Neural-network predictions for possibly hypothetical materials

Formula; Symmetry; Functional; Bulk elastic modulus [GPa]
TiNb3Al4; Pmn2_1; ML-r²SCAN; 144
Zr5Si3Se; P63/mcm; ML-r²SCAN; 136
In13Ga14Sn2P27; R3; ML-r²SCAN; 72
NbIn6CoNiPt8; Cccm; ML-r²SCAN; 170
La4RhFe3; Pmm2; ML-r²SCAN; 47.0
PrGaTe2; Cmcm; ML-r²SCAN+rVV10; 49.5
Nd2Ni2In; P4/mbm; ML-r²SCAN+rVV10; 81
CaZnGeO4; Cmcm; ML-r²SCAN; 122